Approximate values from a learned model for real and hypothetical materials (not first-principles results).

| Crystal | Space group | Case | Theory | Result |
|---|---|---|---|---|
| tetragonal CaY3S4 | I4/mmm | (001) surface plane | an ML model of the study of adsorption in HSE06 (starting from r²SCAN's structures) | Ead of F using HSE06 -2.26 eV |
| orthorhombic Nd2Ni2Sn | Immm | (001) surface plane | ML-RPBE | H adsorption energy (RPBE) -0.33 eV |